Formula & Symmetry & System & Functional & Energy cost of swapping two nearby atoms [eV] \\
\hline
Ca$_2$ScN & Cmcm, No. 63 & Ca/Sc site exchange, charge: 0 & ML-r2SCAN & 1.11 \\
Zr$_3$Zn$_3$Se & Pmmm, No. 47 & Zn/Zr site exchange, charge: 0 & ML-r2SCAN & 2.45 \\
Ba$_4$GaVS$_8$ & Cmmm, No. 65 & Ga/V site exchange, charge: 0 & ML-r2SCAN & 0.74 \\
Sc$_3$Co$_5$Ir$_5$ & Pa-3, No. 205 & Sc/Co site exchange, charge: 0 & ML-r2SCAN & 1.02 \\
TaRu$_3$C & Pm-3m, No. 221 & Ta/Ru site exchange, charge: 0 & ML-r2SCAN & 1.63 \\
Pd$_2$HfSn$_9$ & P4/mmm, No. 123 & Hf/Pd site exchange, charge: 0 & ML-r2SCAN & 0.63 \\
Y3IrB7 & Cmcm & Y and Ir on each other's sites, charge: 0 & ML-r2SCAN & 4.80 \\
FeCoSi & Pnma, No. 62 & Co/Fe site exchange, charge: 0 & ML-r2SCAN & 0.12 \\
ZrNb$_3$ & P6$_3$/mmc, No. 194 & Nb/Zr site exchange, charge: 0 & ML-r2SCAN & 0.12 \\
Sr21Ca7Y16Ge24 & P4mm & Y and Ca on each other's sites, charge: 0 & ML-r2SCAN & -0.12 \\
K$_4$ZnP$_2$ & R-3m, No. 166 & K/Zn site exchange, charge: 0 & ML-r2SCAN & 1.94 \\
HgCd$_2$S$_3$ & Imm2, No. 44 & Cd/S site exchange, charge: 0 & ML-r2SCAN+rVV10 & 4.37 \\
GeAlBiTe & R3m, No. 160 & Al/Ge site exchange, charge: 0 & ML-r2SCAN+rVV10 & 0.74 \\
YZnSn & P6$_3$/mmc, No. 194 & Sn/Zn site exchange, charge: 0 & ML-r2SCAN & 1.33 \\
SrRh$_6$Sn$_3$Sb & P-6m2, No. 187 & Sb/Sn site exchange, charge: 0 & ML-r2SCAN & 0.14 \\
K$_3$GaAl$_8$ & I-4m2, No. 119 & Al/Ga site exchange, charge: 0 & ML-r2SCAN & 0.00 \\
Ni5GaSe2B2 & P4/mbm & Se and Ga on each other's sites, charge: 0 & ML-r2SCAN & 1.75 \\
Co$_3$Si$_2$ & R-3c, No. 167 & Co/Si site exchange, charge: 0 & ML-r2SCAN & 2.01 \\
ScGaS3 & C2/c & Ga and Sc on each other's sites, charge: 0 & ML-r2SCAN & 1.30 \\
MnCoGe$_2$ & P6$_3$/mmc, No. 194 & Co/Mn site exchange, charge: 0 & ML-r2SCAN & 0.57 \\
CaCoIrP$_2$ & I-4m2, No. 119 & Co/Ir site exchange, charge: 0 & ML-r2SCAN & -0.05 \\
Sr$_2$RhVO$_6$ & C2/m, No. 12 & Rh/V site exchange, charge: 0 & ML-r2SCAN & 0.33 \\
Mo$_3$Te$_5$ & P-1, No. 2 & Mo/Te site exchange, charge: 0 & ML-r2SCAN & 4.95 \\
neodymium monosilicate (Nd$_2$SiO$_5$) & P-1, No. 2 & Si/Nd site exchange, charge: 0 & ML-r2SCAN & 5.57 \\